| Compound | Space group | Theory | Result |
|---|---|---|---|
| CaGaBi2 | C2/m | ML-r2SCAN+rVV10 | elastic modulus c11 63 GPa |
| Ga₃Ti₂GeSbO₁₂ | P4₂nm, tetragonal | ML-r2SCAN | vibrational free energy at 50 K 70 meV atom⁻¹ |
| CsRbPbCl₄ (cesium rubidium lead chloride) | I4mm, tetragonal | ML-r2SCAN shifted to the HSE06 gap+SOC | real part of the refractive index at 589 nm with the electric field perpendicular to c 1.9 |
| HfKFrB₂O₆ | P3m1, trigonal | ML-r2SCAN | E_bind of the hole polaron 330 meV |